Calculated results with some random noise added

compound & symmetry & system & functional & remark & result \\
\hline
3C-SiC & - & Ta$_{\mathrm{i}}$ migration, 1+ charge state & approximate r2SCAN meta-GGA & r2SCAN's barrier changed by -0.30 eV from the smaller supercell to the larger, so it may not be converged in the cell's size; In r2SCAN, at the lowest form, the triplet lies only +0.33 eV from the closed shell before it relaxes, and it has a path only in the smaller cell & three-dimensional migration energy 1.56 eV \\
rhombohedral LaAlO$_3$ & - & H$_{\mathrm{i}}$ migration, 1- charge state & approximate HSE06 hybrid DFT & - & E$_{mig}$ within the (0 0 1) plane 1.58 eV \\
Ga2O3 & C2/m & Li migration by the interstitial mechanism, β-phase, charge +1 & approximate HSE06 hybrid DFT & - & barrier to migration in the [0 1 0] direction 0.11 eV \\
bulk 2H-MoS$_2$ & - & Sn$_{\mathrm{i}}$ migration, 2+ charge state & approximate HSE06 hybrid DFT & r2SCAN's barrier changed by -0.30 eV from the smaller supercell to the larger, so it may not be converged in the cell's size & E$_{mig}$ within the (0 0 1) plane 0.79 eV \\
wurtzite BeO & - & H$_{\mathrm{i}}$ migration, 1- charge state & approximate r2SCAN meta-GGA & - & E$_{mig}$ within the (0 0 1) plane 1.66 eV \\
InGaAs2 & P-4m2 & Sn migration by the interstitial mechanism, ordered zinc-blende, charge +2 & approximate HSE06 hybrid DFT & In r2SCAN a form with the displaced host atom further from the guest, or the host further rearranged, lies up to 0.1 eV below the lowest compact form & E$_{mig}$ within the (0 0 1) plane 1.26 eV \\
hexagonal BN & - & As$_{\mathrm{i}}$ migration, 1- charge state & approximate r2SCAN meta-GGA & - & E$_{mig}$ within the (0 0 1) plane 0.05 eV \\
tetragonal ZrO$_2$ & - & N$_{\mathrm{i}}$ migration, 3+ charge state & approximate r2SCAN meta-GGA & The lowest form's or the saddle's largest moves, in the smaller cell and then in HSE06, add up to over 0.8 Å, so HSE06's value is less sure & three-dimensional migration energy 0.52 eV \\